Output of a DFT surrogate for possibly hypothetical materials:

compound  space group  functional  Re(ε) at 633 nm
Zn8Pt2Au  C2/m, no. 12  ML-DFT (r2SCAN)  -15.1
Zn4AgRh  I4cm, no. 108  ML-DFT (r2SCAN)  -6.9
CuPt4Y2Ge3  Pmmn, no. 59  ML-DFT (r2SCAN)  -2.3
Sc2PtGa  Cmcm  ML-DFT (r2SCAN)  -2.9
Ga3Cd4AuBa2  P-4m2, no. 115  ML-DFT (r2SCAN)  -5.0
Ta2LaO6  C2/m, no. 12  ML-DFT (r2SCAN)  2.9
TiRh2Pt  Immm  ML-DFT (r2SCAN)  5.1
Cu6Zr2Ti  P6/mmm, no. 191  ML-DFT (r2SCAN)  -9.7
Ga3Rh4ZrLa2  P-4m2, no. 115  ML-DFT (r2SCAN)  4.6
Co2CaB2  Fddd, no. 70  ML-DFT (r2SCAN)  2.2
Ga7Ni2Y2Si  I4mm, no. 107  ML-DFT (r2SCAN)  -1.1
Al3RhSc4  P4/mmm, no. 123  ML-DFT (r2SCAN)  -0.6
AuPdSc  Imm2, no. 44  ML-DFT (r2SCAN)  4.6
La4GeSe3  Cmmm, no. 65  ML-r²SCAN+rVV10  3.3
Ni3CoSc4  I4/mmm, no. 139  ML-DFT (r2SCAN)  -0.5
In2Mg3Y4  P-3m1, no. 164  ML-DFT (r2SCAN)  -2.1
IrRh3Pd2  P-31m, no. 162  ML-DFT (r2SCAN)  -31.7
Ru2Ge  Pnma, no. 62  ML-DFT (r2SCAN)  -1.1
Ru3CoZr4  P4/mmm, no. 123  ML-DFT (r2SCAN)  6.8
HfCu2Au3  P63/mmc  ML-DFT (r2SCAN)  -3.3
BaIn3Ni9Sn8  P63/mmc  ML-DFT (r2SCAN)  -2.3
Rh3Pd4YSr2  P-4m2, no. 115  ML-DFT (r2SCAN)  -3.0
PtGdGe  Pnma, no. 62  ML-DFT (r2SCAN)  3.1
Bi4Ag3HfErBa  P-4m2, no. 115  ML-r²SCAN+rVV10  9.9